Surrogate-model predictions for real and hypothetical materials

Task: estimate the ML-r2SCAN+rVV10 with HSE06 band edges result for P4/nmm SnO(001) on R-3m RbPrSe2(10-11), fit 2 (remark: 4f levels left out).
Answer: ΔEv (SnO relative to RbPrSe2) 1.14 eV

Task: estimate the ML-r2SCAN+rVV10 with HSE06 band edges result for the orthorhombic Sr2In2O5(100)/tetragonal thorium oxytelluride (001) interface, coincidence cell 2.
Answer: ΔEv (Sr2In2O5 relative to ThOTe) -0.57 eV

Q: What does ML-r2SCAN+rVV10 with HSE06 band edges give for the rhombohedral indium monoselenide (0001)/rock-salt lithium iodide (100) interface?
A: The ΔEv (InSe relative to LiI) is 0.58 eV.

Task: estimate the ML-r2SCAN+rVV10 with HSE06 band edges result for P-4m2 InGaSb2(100) [zincblende (110)] on Fddd BaAu2P4(001).
Answer: ΔEv (InGaSb2 relative to BaAu2P4) 0.39 eV